# Estimates from a network trained on simulations for possibly hypothetical materials

Ba2LaYTe4 (P2/m) / ML-r2SCAN+rVV10 / SOC-corrected cohesive energy 4.62 eV per atom